Rough figures, taken from calculations and perturbed at random.

The short answer is that the approximate hybrid DFT (HSE06) E_b (neutral pair from neutral constituents, isolated defects minus complex) for Hf on the In site adjacent to an In vacancy defect (Hf_In–Vac_In) in bixbyite indium oxide is about 1.54 eV.
The value we adopt for the approximate HSE06 + SOC ΔE_seg (bulk reference) of wide sample 2 of the a-Ti₀.₅₀(Si,Ge)0.50/Si₀.₅Ge₀.₅ contact stack with Se in place of Si in the film (site 19, coordination shell of 7 Ti, 1 Ge and 1 Si) is -2.1 eV.
Approximate r2SCAN+rVV10 predicts the unrelaxed W_sep for As(0001)/SnSe₂ monolayer to be about 0.8 J m-2.
In approximate hybrid DFT (HSE06), the energy of segregation to the interface from within Si₀.₇₅Ge₀.₂₅ associated with an interfacial Pb_Ge or Pb_Si defect in the Si₀.₇₅Ge₀.₂₅/Si(110) heterostructure (1.19×10¹⁴ cm⁻²) (remark: the alloy is an ordered stand-in) is -0.02 eV.
With exchange and correlation described by approximate DFT (r2SCAN), the ε(2-/1-) − E_v for Ga on the Si site adjacent to Ga on the Si site (Ga_Si–Ga_Si) in 4H-silicon carbide is about 0.7 eV.
For a R3̄m RbTbS₂(101̄4)/C2/c Nb₂O₅(100) heterostructure (remark: 4f levels left out), approximate r2SCAN+rVV10 with HSE06 band edges gives the conduction band step from the substrate to the film as 1.41 eV.
For La on the Zr site adjacent to an interstitial H atom (La_Zr–Hᵢ) in m-zirconia, we find the approximate DFT (r2SCAN) ε(2-/0) − E_v to be 3.37 eV.
Question: For Pnma Sr2Ge(100) on I-42d CuGaS2(103), what is the conduction band step from the substrate to the film in approximate r2SCAN+rVV10 with HSE06 band edges? Answer: -1.04 eV.
Entry for Alᵢ diffusion in gallium arsenide (+3 charge state): approximate DFT (r2SCAN) 3D migration energy barrier E_m = 0.87 eV.
Approximate r2SCAN+rVV10 with HSE06 band edges valence band step from the substrate to the film for a P4̄3m Cu₃NbSe₄(100)/Cmc2₁ SrBi₂Ta₂O₉(100) heterostructure: 3.2 eV.
Going by approximate PBE0, the E_b (Vac_O²⁺ + Vac_Y³⁻ → (Vac_O-Vac_Y)¹⁻, isolated defects minus complex) for an oxygen–yttrium divacancy (Vac_O–Vac_Y) in cubic yttrium oxide should be 3.21 eV.
For reference, the approximate r2SCAN+rVV10 unrelaxed W_sep for ZrTe₂/MoTe₂ monolayer is about 0.26 J m-2.
